triclinic C₄H₆N₂O₆ (No. 2) was studied in ML-r²SCAN+rVV10 shifted to the HSE06 gap, where its long-wavelength Δn equals 0.3.
monoclinic Cu1 Li1 Lu2 Se4 (No. 6) was studied in ML-r²SCAN+rVV10 shifted to the HSE06 gap, where its long-wavelength Δn equals 0.09.
Within ML-r²SCAN+U shifted to the HSE06 gap, orthorhombic Ca2 O11 Pd1 V3 (No. 38) is found to have a long-wavelength Δn of 0.19.
Within ML-r²SCAN+U+rVV10 shifted to the HSE06 gap, TlCoScCl6 (C2) is found to have a long-wavelength Δn of 0.017.
Within ML-r²SCAN+U shifted to the HSE06 gap, monoclinic Co1 F5 Y1 (No. 15) is found to have a long-wavelength Δn of 0.026.
tetragonal Ag1 O8 S2 Y1 (No. 82) was studied in ML-r²SCAN shifted to the HSE06 gap, where its long-wavelength Δn equals 0.017.
Within ML-r²SCAN shifted to the HSE06 gap, monoclinic Cd1 Cu1 Mg1 O3 (No. 15) is found to have a long-wavelength Δn of 0.25.
Within ML-r²SCAN+rVV10 shifted to the HSE06 gap, trigonal C₁₈H₁₈S₂ (No. 147) is found to have a long-wavelength Δn of 0.26.